{"compound": "C₅F₄N₂O₄Zn", "space_group": "P2₁/c", "method": "ML-r2SCAN + SOC", "r2SCAN band gap with spin-orbit coupling [eV]": 3.92}
{"compound": "Ac₃Ni₂Zn₉", "space_group": "Immm", "method": "ML-r2SCAN", "interband ε2 at 1.5 eV": 25.5}